Estimates for ideal, clean interfaces

ML-r²SCAN+rVV10 predicts that Dy(0001) [P63/mmc] with a HoTe(100) [Fm-3m] overlayer has an ideal work of separation (W_sep) of 1.49 J/m².

ML-r²SCAN+rVV10 predicts that HfSi(210) [Pnma] with a Ti2AlN(0001) [P63/mmc] overlayer has an ideal work of separation (W_sep) of 3.9 J/m².

ML-r²SCAN+rVV10 predicts that the CuAu(101)/SnO2(110) interface (remark: this method failed a lab check: a work of adhesion's change between two substrates) has a separation work of 1.42 J/m².

ML-r²SCAN+rVV10 gives RbTbS2(10-14) [R-3m] with a VB2(10-11) [P6/mmm] overlayer (remark: this method failed a lab check: work of separation) an ideal work of separation (W_sep) of 0.84 J/m².

ML-r²SCAN+rVV10 gives RbTmO2(10-14) [R-3m] with a BeS(110) [F-43m] overlayer an ideal work of separation (W_sep) of 0.67 J/m².

ML-r²SCAN+rVV10 gives Pm-3m LaSn3(100) on P4/mmm BaNb4O6(001) an ideal work of separation (W_sep) of 1.29 J/m².

ML-r²SCAN+rVV10 gives In4Sn3O12(100) [P-1] with an As2Te3(001) [C2/m] overlayer an ideal work of separation (W_sep) of 0.73 J/m².

ML-r²SCAN+rVV10 predicts that P-6m2 MoP(0001) on P6/mmm YCo5(0001) has an ideal work of separation (W_sep) of 4.75 J/m².

ML-r²SCAN+rVV10 gives Rh(111) on Ti-ended Ti3AlC2(0001) (312 MAX structure) (remark: this method has passed no lab check, and failed one on pairs that react) a separation work of 5.96 J/m².

ML-r²SCAN+rVV10 gives ZnSb2O6(100) [P42/mnm] with a MgH2(100) [P42/mnm] overlayer an ideal work of separation (W_sep) of 2.58 J/m².

ML-r²SCAN+rVV10 predicts that NdHg(110) [Pm-3m] with a Cu(110) [Fm-3m] overlayer has an ideal work of separation (W_sep) of 2.42 J/m².

ML-r²SCAN+rVV10 gives Nb3Ge(110) [Pm-3n] with a LaMg3(110) [Fm-3m] overlayer an ideal work of separation (W_sep) of 2.83 J/m².

ML-r²SCAN+rVV10 gives the Pb(111)/Pd2Si(10−11) interface (remark: this method has passed no lab check, and failed one on pairs that react) a separation work of 1.63 J/m².

ML-r²SCAN+rVV10 predicts that BN(110) [F-43m] with a BaSnF6(10-10) [R-3] overlayer has an ideal work of separation (W_sep) of 0.95 J/m².

ML-r²SCAN+rVV10 predicts that Pm-3m Po(100) on Fm-3m TaN(100) has an ideal work of separation (W_sep) of 1.17 J/m².

ML-r²SCAN+rVV10 predicts that TaTe2(20-1) [C2/m] with a TbZn(100) [Pm-3m] overlayer has an ideal work of separation (W_sep) of 1.98 J/m².